Machine-learning estimates, not calculations

Q: What does ML-predicted HSE06 give for niobium on the silicon site adjacent to nitrogen in an interstitial position in tetragonal ZrSiO4 (I41/amd)?
A: The binding energy (positive if they attract) (between neutral defects) is 2.82 eV.

Task: estimate the ML-HSE06 result for Be on C's site next to Mg on Si's site in 4H-SiC (P63mc) (remark: shallow levels aren't counted).
Answer: transition level above valence band (+2/+1) 0.15 eV

Task: estimate the ML-predicted HSE06 result for C on Hf's site next to Ta on Hf's site in HfO2 (Pca21) (remark: shallow levels aren't counted).
Answer: transition level above valence band (-7/-8) 5.96 eV

Q: What does estimated HSE06 give for hafnium on the zinc site adjacent to tungsten on the zinc site in zinc-blende ZnTe?
A: The binding energy (positive if they attract) (between neutral defects) is 0.38 eV.

Task: estimate the ML-HSE06 result for phosphorus on the oxygen site adjacent to an oxygen vacancy defect in wurtzite BeO.
Answer: binding energy (positive if they attract) (P_O(+2) + v_O(+2) → P_O–v_O(+4)) -1.18 eV

Q: What does estimated r2SCAN give for Ti_i diffusion in zircon-type HfSiO4 (I41/amd) (1+ charge state)?
A: The migration barrier is 0.55 eV.

Q: What does ML-estimated HSE06 give for a substitutional germanium atom adjacent to cobalt in an interstitial position in diamond (C)?
A: The binding energy (positive if they attract) (between neutral defects) is 0.07 eV.

Task: estimate the estimated r2SCAN result for Pt_i diffusion in zinc-blende ZnS (F-43m) (neutral charge state).
Answer: migration barrier 0.86 eV

Task: estimate the ML-HSE06 result for carbon on the gallium site adjacent to calcium on the gallium site in wurtzite GaN (P63mc).
Answer: binding energy (positive if they attract) (C_Ga(+1) + Ca_Ga(-1) → C_Ga–Ca_Ga(0)) 1.17 eV

Q: What does ML-predicted HSE06 give for arsenic on the silicon site adjacent to lithium on the silicon site in α-quartz SiO2?
A: The binding energy (positive if they attract) (As_Si(+1) + Li_Si(-1) → As_Si–Li_Si(0)) is 2.07 eV.

Q: What does surrogate HSE06 give for Ga_i diffusion in rhombohedral LiTaO3 (R3c) (3+ charge state)?
A: The migration barrier is 1.93 eV.

Q: What does surrogate HSE06 give for a gallium vacancy defect adjacent to vanadium in an interstitial position in β-Ga2O3?
A: The binding energy (positive if they attract) (v_Ga(-1) + vanadium_i(+3) → v_Ga–vanadium_i(+2)) is 4.22 eV.